crystal & method & remark & work of separation [J/m²] \\
\hline
P63/mmc GaSe(0001) on Pnma Ca2Sn(001), fit 3 & ML-r2SCAN+rVV10 & this method failed a lab check & 0.40 \\
Fm-3m Co(110) on P212121 BaGeO3(001) & ML-r2SCAN+rVV10 & this method failed a lab check & 1.09 \\
C2/m AlNbO4 (001)/F-43m TiCoSb (110) junction & ML-r2SCAN+rVV10 & this method failed a lab check & 1.20 \\
P6/mmm YGa2 (10-11)/Cmcm Gd3NbO7 (010) junction & ML-r2SCAN+rVV10 & this method failed a lab check & 1.10 \\
I4/mmm VNi3 (112)/P4/mmm FePd (001) junction & ML-r2SCAN+rVV10 & this method failed a lab check & 4.84 \\
P2_1/c La2SiO5 (010)/I4_1/amd HfSiO4 (110) junction & ML-r2SCAN+rVV10 & this method failed a lab check & 1.20 \\
R-3m CdCl2(0001) on C2221 Y3TaO7(010) & ML-r2SCAN+rVV10 & this method failed a lab check & 0.37 \\
Pnma MoO3 (100)/Pnma GeS (001) junction & ML-r2SCAN+rVV10 & this method failed a lab check & 0.28 \\
P63/mmc Al5C3N(0001) on P42/mnm MnF2(101) & ML-r2SCAN+rVV10 & this method failed a lab check & 1.00 \\
P-3m1 BaMg2As2(10-11) on R-3m Cs2O(0001), fit 2 & ML-r2SCAN+rVV10 & this method failed a lab check & 0.25 \\
P2_1/c MoO2 (10-1)/P6_3/mmc Co (0001) junction & ML-r2SCAN+rVV10 & this method failed a lab check & 2.27 \\
Pnma Sb2S3 (100)/Pnma Cr3C (010) junction & ML-r2SCAN+rVV10 & this method failed a lab check & 3.46 \\
Fm-3m NaI (110)/Fdd2 Sr3As4 (010) junction & ML-r2SCAN+rVV10 & this method failed a lab check & 0.50 \\
Pmc2_1 InGaN2 (110) [wurtzite (10-10)]/I-42d CuGaS2 (101) junction, fit 2 & ML-r2SCAN+rVV10 & this method failed a lab check & 1.18 \\
I-42d CuAlS2 (103)/Fd-3m CoCr2O4 (100) junction & ML-r2SCAN+rVV10 & this method failed a lab check & 2.79 \\
P-43m Cu3VS4 (110)/F-43m SiC (110) junction & ML-r2SCAN+rVV10 & this method failed a lab check & 1.38 \\
R-3m BaGeF6 (10-10)/I4_1/a CaWO4 (001) junction & ML-r2SCAN+rVV10 & this method failed a lab check & 0.59 \\
P6_3/mmc TaS2 (0001)/Cmcm KCuO2 (110) junction & ML-r2SCAN+rVV10 & this method failed a lab check & 0.36 \\
Pm-3m YMg (100)/Fm-3m RbBr (100) junction & ML-r2SCAN+rVV10 & this method failed a lab check & 0.34 \\
P4_2/mnm SnO2 (101)/P-3m1 La2O3 (01-11) junction & ML-r2SCAN+rVV10 & this method failed a lab check & 1.69 \\
Fm-3m Pt (111)/Pbcm CaNb2O4 (010) junction & ML-r2SCAN+rVV10 & this method failed a lab check & 1.71 \\
I4/mcm CoSn2 (110)/I-42d ZnSnSb2 (100) junction & ML-r2SCAN+rVV10 & this method failed a lab check & 1.13 \\
P4/nmm CaHBr(001) on C2/c VS4(11-1) & ML-r2SCAN+rVV10 & this method failed a lab check & 0.19 \\
P4_2/mnm TiO2 (100)/R-3m RbLaO2 (10-14) junction & ML-r2SCAN+rVV10 & this method failed a lab check & 0.53 \\